Crystal  Functional  Density [g/cm³]
amorphous Si15Al12.1Ta9.5O46.3N17.1  an ML model of a learned potential  4.29
amorphous germanium-silicon-selenium (7 at.% Ge, 12 at.% Si and 81 at.% Se)  an ML model of a learned potential  3.67